Estimated by a model fitted to DFT

At the ML-estimated r2SCAN+rVV10 level, P4/nmm LaCuOSe(101) grown on I4_1/amd Mg2NF(100) shows a work of separation of 1.2 J m⁻².
At the ML-estimated r2SCAN+rVV10 level, P4_2/mnm IrO2(110) grown on R-3m RbNdS2(10-14) (remark: this method failed a lab check: work of separation) shows a work of separation of 1.3 J m⁻².
At the ML-estimated r2SCAN+rVV10 level, I4_1/a CaMoO4(001) grown on P6_3mc GaN(10-10) shows a work of separation of 0.9 J m⁻².
According to ML-estimated r2SCAN+rVV10, Fm-3m YSb(100) grown on Pnna GeAsSe(001) (remark: this method failed a lab check: work of separation) has a work of separation of 0.4 J m⁻².
According to ML-estimated r2SCAN+rVV10, Im-3m Na(100) grown on Pm-3m PrCd(100) has a work of separation of 0.8 J m⁻².
According to ML-estimated r2SCAN+rVV10, I-43d Y2C3(100) grown on Pm-3m YPd3(100) has a work of separation of 2.8 J m⁻².
At the ML-estimated r2SCAN+rVV10 level, Fddd TiSi2(001) on I4/mmm In(110) shows a work of separation of 1.5 J m⁻².
According to ML-estimated r2SCAN+rVV10, P63/mmc Os(10-11) on C2/c GdNbO4(010) (remark: this method failed a lab check: work of separation) has a work of separation of 1.5 J m⁻².
At the ML-estimated r2SCAN+rVV10 level, I4/mmm NbPd3(101) grown on Fd-3m LiGa(111) shows a work of separation of 2.7 J m⁻².
According to ML-estimated r2SCAN+rVV10, P-3m1 MgBe2N2(0001) grown on R-3m B6P(01-12) has a work of separation of 2.4 J m⁻².
At the ML-estimated r2SCAN+rVV10 level, Pm-3m CoGa(110) grown on P6_3/mmc Nb4AlC3(0001) shows a work of separation of 4.2 J m⁻².
According to ML-estimated r2SCAN+rVV10, P-6m2 ZrTe(10-10) grown on P4/nmm Bi2OS2(001) (remark: this method failed a lab check: work of separation) has a work of separation of 0.4 J m⁻².
At the ML-estimated r2SCAN+rVV10 level, Pnma CoB(001) on Pnnm CaCl2(010) (remark: this method failed a lab check: work of separation) shows a work of separation of 0.6 J m⁻².
According to ML-estimated r2SCAN+rVV10, P6/mmm YGa2(10-11) grown on Fm-3m Rb2PtCl6(110) (remark: this method failed a lab check: work of separation) has a work of separation of 1.2 J m⁻².
According to ML-estimated r2SCAN+rVV10, R-3m SrZrN2(10-14) grown on P-42_1m AgYTe2(100) has a work of separation of 0.5 J m⁻².
At the ML-estimated r2SCAN+rVV10 level, Pm-3m MgAg(111) grown on Pm-3m HfIr3(100) shows a work of separation of 3.7 J m⁻².
According to ML-estimated r2SCAN+rVV10, Fm-3m BaO(100) on I4/mmm Pr2O2Te(101) has a work of separation of 0.9 J m⁻².
According to ML-estimated r2SCAN+rVV10, P4/mbm Nb3B2(110) grown on Pm-3m TmIn3(110) has a work of separation of 3.3 J m⁻².
According to ML-estimated r2SCAN+rVV10, P63mc CdSe(11-20) on R-3m Bi2Te2S(0001) has a work of separation of 0.2 J m⁻².
At the ML-estimated r2SCAN+rVV10 level, I4/mmm La2O2Te(103) grown on Fm-3m Li2Se(110) shows a work of separation of 0.7 J m⁻².
According to ML-estimated r2SCAN+rVV10, Fm-3m VN(100) grown on P4/nmm BiOI(001) (remark: this method failed a lab check: work of separation) has a work of separation of 0.5 J m⁻².
According to ML-estimated r2SCAN+rVV10, Fd-3m PrPt2(110) on Pm-3m VRh3(110) has a work of separation of 4.4 J m⁻².
According to ML-estimated r2SCAN+rVV10, Pm-3m TiRe(100) on Pm-3m TbHg(110) has a work of separation of 3.4 J m⁻².
At the ML-estimated r2SCAN+rVV10 level, P-3m1 Ta2C(0001) grown on Pmmn RuB2(110) shows a work of separation of 5.8 J m⁻².
According to ML-estimated r2SCAN+rVV10, P-6m2 ZrTe(10-11) grown on I4/mmm Pa(110) has a work of separation of 2.7 J m⁻².
At the ML-estimated r2SCAN+rVV10 level, Fd-3m YNi2(100) on Pnma TlAgTe(100) (remark: this method failed a lab check: work of separation) shows a work of separation of 1.9 J m⁻².
At the ML-estimated r2SCAN+rVV10 level, the Cu3Au(111)–rock salt-type KCl(001) interface (remark: this method failed a lab check: a work of adhesion's change between two substrates) shows a work of separation of 0.4 J m⁻².
According to ML-estimated r2SCAN+rVV10, F-43m BAs(110) grown on F-43m HoAuSn(110) has a work of separation of 1.8 J m⁻².
According to ML-estimated r2SCAN+rVV10, the AgMg(110)–SrO-terminated cubic perovskite-type SrTiO3(001) interface (remark: this method failed a lab check: a work of adhesion's change between two substrates) has a work of separation of 0.8 J m⁻².
At the ML-estimated r2SCAN+rVV10 level, P4_2/ncm AuI(001) grown on Pm-3m SrTiO3(100) shows a work of separation of 0.3 J m⁻².
According to ML-estimated r2SCAN+rVV10, R32 Ni3Se2(10-11) grown on I-42m V3S(110) has a work of separation of 2.1 J m⁻².
At the ML-estimated r2SCAN+rVV10 level, Fm-3m CaF2(110) grown on F-43m DyNiSb(110) shows a work of separation of 0.8 J m⁻².